Machine-learning estimates, not calculations

Crystal & Symmetry & Case & Method & Remark & Result \\
\hline
alpha-aluminum oxide & - & Cl–Ge defect pair (Cl$_{\mathrm{O}}$–Ge$_{\mathrm{Al}}$) & ML-estimated HSE06 hybrid DFT & shallow levels aren't counted & (2+/0) thermodynamic transition level above the valence band edge 4.91 eV \\
yttrium aluminum garnet (Y$_{3}$Al$_{5}$O$_{12}$) & No. 230 & Hf diffusing interstitially, garnet, q=0 & estimated r2SCAN meta-GGA & - & migration barrier 1.1 eV \\
zircon-type ZrSiO$_{4}$ & - & Te–Ti defect pair (Te$_{\mathrm{O}}$–Ti$_{\mathrm{Zr}}$) & surrogate HSE06 hybrid DFT & shallow levels aren't counted & (2+/0) thermodynamic transition level above the valence band edge 1.79 eV \\
beta-Ga2O3 & C2/m & Sc on Ga's site next to W on Ga's site & surrogate HSE06 hybrid DFT & - & pairing energy for (Sc$_{\mathrm{Ga}}$–W$_{\mathrm{Ga}}$) (q = +3) from Sc$_{\mathrm{Ga}}$ (q = 0) + W$_{\mathrm{Ga}}$ (q = +3) (positive means attraction) 0.03 eV \\